Surrogate-model predictions

fluorite cerium dioxide, complex formed by a niobium atom occupying a cerium lattice site and a lithium atom occupying a cerium lattice site by ML-predicted DFT-HSE06 (remark: shallow levels aren't counted) → triple acceptor level (−2/−3) above Ev 3.52 eV
wurtzite aluminum nitride (P63mc), complex formed by a phosphorus atom occupying a nitrogen lattice site and a manganese atom occupying an aluminum lattice site by surrogate DFT-HSE06 (remark: shallow levels aren't counted) → acceptor level (0/−1) above Ev 2.86 eV
4H-silicon carbide (P63mc), complex formed by a missing silicon atom and a phosphorus atom occupying a carbon lattice site by estimated DFT-HSE06 (remark: shallow levels aren't counted) → triple acceptor level (−2/−3) above Ev 2.78 eV
diamond-cubic germanium (Fd-3m), complex formed by substitutional antimony and substitutional carbon by ML-DFT-HSE06 (remark: shallow levels aren't counted) → acceptor level (0/−1) above Ev 0.67 eV
2H-tungsten diselenide, complex formed by a tin atom occupying a tungsten lattice site and a chlorine atom occupying a selenium lattice site by ML-estimated DFT-HSE06 (remark: shallow levels aren't counted) → acceptor level (0/−1) above Ev 0.24 eV
alpha-gallium(III) nitride, complex formed by potassium at an interstitial site and a cadmium atom occupying a gallium lattice site by ML-predicted DFT-HSE06 (remark: shallow levels aren't counted) → donor level (+1/0) above Ev 0.05 eV
α-quartz silicon dioxide, complex formed by a niobium atom occupying a silicon lattice site and a magnesium atom occupying a silicon lattice site by ML-predicted DFT-HSE06 (remark: shallow levels aren't counted) → double acceptor level (−1/−2) above Ev 6.7 eV
diamond cubic Si (Fd-3m), vacancy of Si next to interstitial vanadium (V, which isn't a vacancy) by ML-estimated DFT-HSE06 (remark: shallow levels aren't counted) → acceptor level (0/−1) above Ev 0.76 eV
β-gallium(III) oxide, complex formed by a sodium atom occupying a gallium lattice site and a hafnium atom occupying a gallium lattice site by ML-predicted DFT-HSE06 (remark: shallow levels aren't counted) → double donor level (+2/+1) above Ev 0.28 eV
monoclinic HfO2 (P21/c), Ta on Hf's site next to W on Hf's site by estimated DFT-HSE06 (remark: shallow levels aren't counted) → triple acceptor level (−2/−3) above Ev 5.52 eV
zircon (ZrSiO4), complex formed by a native zirconium interstitial and beryllium at an interstitial site by surrogate DFT-HSE06 (remark: shallow levels aren't counted) → transition level (+6/+5) above Ev 2.82 eV
zincblende gallium(III) arsenide (F-43m), complex formed by beryllium at an interstitial site and a silicon atom occupying a gallium lattice site by ML-predicted DFT-HSE06 (remark: shallow levels aren't counted) → transition level (+3/+1) above Ev 0.49 eV
BN (F-43m), Ge on B's site next to interstitial C by estimated DFT-HSE06 (remark: shallow levels aren't counted) → triple donor level (+3/+2) above Ev 0.16 eV
alpha-aluminum oxide (R-3c), complex formed by fluorine at an interstitial site and a zirconium atom occupying an aluminum lattice site by ML-DFT-HSE06 (remark: shallow levels aren't counted) → double donor level (+2/+1) above Ev 0.24 eV
rutile GeO2 (P42/mnm), C on O's site next to Sc on Ge's site by surrogate DFT-HSE06 (remark: shallow levels aren't counted) → transition level (+3/+1) above Ev 1.88 eV
HfZrO4 (HZO) (Pc), complex formed by a titanium atom occupying a hafnium lattice site and a sulfur atom occupying an oxygen lattice site, an ordered alloy by ML-predicted DFT-HSE06 (remark: shallow levels aren't counted) → acceptor level (0/−1) above Ev 3.86 eV
cubic Y2O3 (Ia-3), Ca on Y's site next to Mo on Y's site by estimated DFT-HSE06 (remark: shallow levels aren't counted) → donor level (+1/0) above Ev 2.82 eV
hexagonal lanthana (P-3m1), complex formed by a tellurium atom occupying an oxygen lattice site and a silicon atom occupying a lanthanum lattice site by estimated DFT-HSE06 (remark: shallow levels aren't counted) → transition level (+3/+1) above Ev 1.79 eV
bixbyite In2O3 (Ia-3), Ge on In's site next to P on O's site by ML-estimated DFT-HSE06 (remark: shallow levels aren't counted) → transition level (+2/0) above Ev 1.89 eV
2H-MoS2 (P63/mmc), N on S's site next to interstitial vanadium (V, which isn't a vacancy) by ML-estimated DFT-HSE06 (remark: shallow levels aren't counted) → donor level (+1/0) above Ev 1.28 eV
rutile stannic oxide, complex formed by an yttrium atom occupying a tin lattice site and a tantalum atom occupying a tin lattice site by ML-predicted DFT-HSE06 (remark: shallow levels aren't counted) → donor level (+1/0) above Ev 0.39 eV
zinc-blende GaP (F-43m), C on Ga's site next to Mo on Ga's site by ML-DFT-HSE06 (remark: shallow levels aren't counted) → triple donor level (+3/+2) above Ev 0.01 eV
beta-silicon nitride, complex formed by an oxygen atom occupying a nitrogen lattice site and an arsenic atom occupying a nitrogen lattice site by ML-DFT-HSE06 (remark: shallow levels aren't counted) → transition level (+1/−1) above Ev 3.7 eV
rutile titania (P42/mnm), complex formed by cobalt at an interstitial site and beryllium at an interstitial site by ML-estimated DFT-HSE06 (remark: shallow levels aren't counted) → transition level (+3/+1) above Ev 3.06 eV